Surrogate-model predictions

- HfZrO4 (Pc), Li on Zr's site next to Sc on Hf's site, an ordered alloy: estimated HSE06 (remark: shallow levels aren't counted) transition level for -1/-2 relative to the VBM 1.46 eV
- cubic Y2O3 (Ia-3), C on Y's site next to I on O's site: estimated HSE06 (remark: shallow levels aren't counted) thermodynamic charge transition level (-2/-3) from the valence band 4.82 eV